{"formula": "NaTi₅O₄", "sg": "P6₃mc", "xc": "ML-r2SCAN+rVV10", "G-modulus [GPa]": 119}
{"formula": "BaSrLaMgP3", "sg": "C2/m", "xc": "ML-r2SCAN+rVV10", "G-modulus [GPa]": 31}
{"formula": "TaIr2N", "sg": "C2", "xc": "ML-r²SCAN", "G-modulus [GPa]": 144}
{"formula": "CsSmSnS₄", "sg": "P2₁2₁2₁", "xc": "ML-r²SCAN", "G-modulus [GPa]": 12}
{"formula": "Pd5KSe", "sg": "P4/mmm", "xc": "ML-r²SCAN", "G-modulus [GPa]": 28}
{"formula": "FeAl₁₅N₁₂", "sg": "R3m", "xc": "ML-r²SCAN", "G-modulus [GPa]": 113}
{"formula": "BaHf₃Sb₂As₂", "sg": "C2/m", "xc": "ML-r²SCAN", "G-modulus [GPa]": 43}
{"formula": "Ca₂CsIr₂GeSi₂O₁₂F", "sg": "P2₁/m", "xc": "ML-r²SCAN", "G-modulus [GPa]": 42}